Estimated by a model fitted to DFT

Calculations on NiTe2(0001) on top of AgAuF4(112) with surrogate r2SCAN+rVV10 (remark: this method failed a lab check: work of separation) yield a W_sep of 0.44 J/m2.
Calculations on Ta2GaC(0001) on top of cubic HfO2(111) with surrogate r2SCAN+rVV10 (remark: this method failed a lab check: work of separation) yield a W_sep of 1.86 J/m2.
Calculations on ScNi2(100) on top of Tc(10-11) with surrogate r2SCAN+rVV10 yield a W_sep of 4.49 J/m2.
Calculations on ZnO(10−10) (wurtzite type) with a Cu3Au(111) overlayer with surrogate r2SCAN+rVV10 (remark: this method failed a lab check: a work of adhesion's change between two substrates) yield a W_sep of 1.54 J/m2.
Calculations on Ta2C(0001) (anti-CdI2 type) with a RuAl(110) overlayer with surrogate r2SCAN+rVV10 (remark: this method has passed no lab check, and failed one on pairs that react) yield a W_sep of 5.31 J/m2.
Calculations on NbGe2(0001) on top of In(101) with surrogate r2SCAN+rVV10 yield a W_sep of 1.69 J/m2.
With surrogate r2SCAN+rVV10, we obtain for TaSb2(20-1) on top of RbAlF4(001) (remark: this method failed a lab check: work of separation) a W_sep of 0.2 J/m2.
Calculations on Mg(0001) on top of Hf3Te2(001) with surrogate r2SCAN+rVV10 yield a W_sep of 0.46 J/m2.
With surrogate r2SCAN+rVV10, we obtain for Ta5N6(10-10) on top of LaRu2(100) a W_sep of 4.08 J/m2.
Calculations on Fe(110) on top of tetragonal ZrO2(001) with surrogate r2SCAN+rVV10 (remark: this method failed a lab check: work of separation) yield a W_sep of 1.78 J/m2.
With surrogate r2SCAN+rVV10, we obtain for cubic TaN(100) on top of KMgF3(100) (remark: this method failed a lab check: work of separation) a W_sep of 0.62 J/m2.
Calculations on IrO2(101) on top of LaRu2(111) with surrogate r2SCAN+rVV10 yield a W_sep of 3.47 J/m2.
Calculations on Pd(100) on top of GaSe(0001) [P63/mmc] with surrogate r2SCAN+rVV10 (remark: this method failed a lab check: work of separation) yield a W_sep of 1.13 J/m2.
With surrogate r2SCAN+rVV10, we obtain for ScS(100) on top of BiS2(110) (remark: this method failed a lab check: work of separation) a W_sep of 1.02 J/m2.
With surrogate r2SCAN+rVV10, we obtain for cubic ZnS(110) on top of cubic GeTe(110) a W_sep of 0.29 J/m2.
With surrogate r2SCAN+rVV10, we obtain for NiGe(011) (MnP type) with a Ru(0001) overlayer (remark: this method has passed no lab check, and failed one on pairs that react) a W_sep of 3.21 J/m2.
Calculations on I4/mcm Zr2Si(101) on R-3m RbDyO2(10-14) with surrogate r2SCAN+rVV10 (remark: this method failed a lab check: work of separation) yield a W_sep of 1.43 J/m2.
With surrogate r2SCAN+rVV10, we obtain for Ir3Ge7(100) on top of InGaSb2(001) [zincblende (100)] (remark: this method failed a lab check: work of separation) a W_sep of 1.47 J/m2.
Calculations on Ti3Al(10-10) on top of ScPO4(110) with surrogate r2SCAN+rVV10 (remark: this method failed a lab check: work of separation) yield a W_sep of 1.63 J/m2.
With surrogate r2SCAN+rVV10, we obtain for I4/m Ti5Te4(110) on I4/mmm In(101) a W_sep of 0.7 J/m2.
With surrogate r2SCAN+rVV10, we obtain for Fe2B(001) on top of Re(0001) a W_sep of 5.16 J/m2.
With surrogate r2SCAN+rVV10, we obtain for P63/mmc Hf(0001) on Pnma LaRhO3(100) (remark: this method failed a lab check: work of separation) a W_sep of 6.43 J/m2.
With surrogate r2SCAN+rVV10, we obtain for Ni(110) on top of NbRuSb(100) (remark: this method failed a lab check: work of separation) a W_sep of 3.06 J/m2.
With surrogate r2SCAN+rVV10, we obtain for NbP(001) on top of TbN(100) (remark: this method failed a lab check: work of separation) a W_sep of 3.81 J/m2.